Rough figures, taken from calculations and perturbed at random.

At the approximate hybrid DFT (HSE06) level, the segregation energy from bulk GaN for interfacial Be occupying Ga or In lattice sites in the In0.25Ga0.75N/GaN(0001) heterostructure (impurity sheet density 2.85×10¹⁴ cm⁻²) is -0.2 eV.
Approximate hybrid DFT (HSE06) segregation energy from bulk Ge for C in place of Ge or Si at the interface of Ge on Si0.25Ge0.75(001) (1.59×10¹⁴ per cm²) (remark: the alloy is an ordered stand-in): -0.2 eV.
For Pb in place of Ge or Si at the interface of Ge on Si(001) (0.84×10¹⁴ per cm²), approximate DFT (r2SCAN) gives the segregation energy from bulk Si as about -0.1 eV.
The approximate DFT (r2SCAN) functional places the segregation energy from bulk Si for Sb substituting for Ge or Si at the Si/Si0.75Ge0.25(001) interface (impurity sheet density 0.83×10¹⁴ cm⁻²) (remark: the alloy is an ordered stand-in) at -0.1 eV.
Turning to O in an interfacial interstitial site of the Si0.5Ge0.5/Si(001) heterostructure (impurity sheet density 0.84×10¹⁴ cm⁻²) (remark: the alloy is an ordered stand-in), the approximate DFT (r2SCAN) segregation energy from bulk Si0.5Ge0.5 amounts to 0.02 eV.
What does approximate DFT (r2SCAN) give for the segregation energy from bulk GaAs of Bi substituting for As at the Al0.5Ga0.5As/GaAs(001) heterointerface (impurity sheet density 1.56×10¹⁴ cm⁻²)? -0.02 eV.
The value we adopt for the approximate DFT (r2SCAN) segregation energy from bulk Si of substitutional Tl on Ge or Si sites at the Si0.5Ge0.5/Si(110) interface (impurity sheet density 1.19×10¹⁴ cm⁻²) (remark: the alloy is an ordered stand-in) is -0.19 eV.
